Properties predicted by machine learning for materials that may not exist (not calculations)

a-TiYNbO$_x$ (Ti:Y:Nb = 45:39:16); ML-r2SCAN with HSE06's shift (remark: a learned potential made the glass; this method failed a lab check); predicted Tauc gap energy E$_T$: 4.30 eV
amorphous Te68Ni32 oxide; ML-r2SCAN with HSE06's shift (remark: a learned potential made the glass; this method failed a lab check); predicted Tauc gap energy E$_T$: 3.61 eV
a-Al–As–Se (12 at.% Al, 17 at.% As and 71 at.% Se); ML-r2SCAN with HSE06's shift (remark: a learned potential made the glass; this method failed a lab check); predicted Tauc gap energy E$_T$: 1.53 eV
a-Si-B-Al-O-N (cation ratio Si:B:Al = 79:17:4, N/(N+O) = 0.3); ML-r2SCAN with HSE06's shift (remark: a learned potential made the glass; this method failed a lab check); predicted Tauc gap energy E$_T$: 5.54 eV
amorphous Ga17Si21Se31S31; ML-r2SCAN with HSE06's shift (remark: a learned potential made the glass; this method failed a lab check); predicted Tauc gap energy E$_T$: 2.34 eV
amorphous Fe20Te80; ML-r2SCAN with HSE06's shift (remark: a learned potential made the glass; this method failed a lab check); predicted Tauc gap energy E$_T$: 0.79 eV
amorphous Ge71Mg21Co8 oxynitride with 23% N; ML-r2SCAN with HSE06's shift (remark: a learned potential made the glass; this method failed a lab check); predicted Tauc gap energy E$_T$: 3.65 eV
a-MgAlO$_x$ (Mg:Al = 75:25); ML-r2SCAN with HSE06's shift (remark: a learned potential made the glass; this method failed a lab check); predicted Tauc gap energy E$_T$: 4.45 eV
amorphous Si27As14Se38Te21; ML-r2SCAN with HSE06's shift (remark: a learned potential made the glass; this method failed a lab check); predicted Tauc gap energy E$_T$: 1.60 eV
amorphous La41Al41Hf10Si8 oxynitride with 25% N; ML-r2SCAN with HSE06's shift (remark: a learned potential made the glass; this method failed a lab check); predicted Tauc gap energy E$_T$: 4.09 eV
a-Hf-Al-O-N (cation ratio Hf:Al = 59:41, N/(N+O) = 0.39); ML-r2SCAN with HSE06's shift (remark: a learned potential made the glass; this method failed a lab check); predicted Tauc gap energy E$_T$: 3.75 eV
amorphous silicon zirconium tantalum strontium oxide (Zr/(Si+Zr+Ta+Sr) = 0.12, Ta/(Si+Zr+Ta+Sr) = 0.06, Sr/(Si+Zr+Ta+Sr) = 0.03); ML-r2SCAN with HSE06's shift (remark: a learned potential made the glass; this method failed a lab check); predicted Tauc gap energy E$_T$: 5.83 eV
a-Si-Bi-O-N (cation ratio Si:Bi = 74:26, N/(N+O) = 0.52); ML-r2SCAN with HSE06's shift (remark: a learned potential made the glass; this method failed a lab check); predicted Tauc gap energy E$_T$: 3.53 eV
a-HfAlSrO$_x$ (Hf:Al:Sr = 59:36:5); ML-r2SCAN with HSE06's shift (remark: a learned potential made the glass; this method failed a lab check); predicted Tauc gap energy E$_T$: 5.67 eV
amorphous Hf63Ga24As9W4 oxide; ML-r2SCAN with HSE06's shift (remark: a learned potential made the glass; this method failed a lab check); predicted Tauc gap energy E$_T$: 4.58 eV
amorphous Si52Lu36Ba12 oxynitride with 23% N; ML-r2SCAN with HSE06's shift (remark: a learned potential made the glass; this method failed a lab check); predicted Tauc gap energy E$_T$: 4.79 eV